the Ir3Si4(100)/Ti2AlC(0001) interface was studied in ML-r²SCAN+rVV10, where its work function difference (film minus the substrate) equals -0.09 eV.
Within ML-r²SCAN, Sr5Ag2Ir3PtO10 (space group P1) is found to have a crystallographic density Dx of 8.48 g/cc.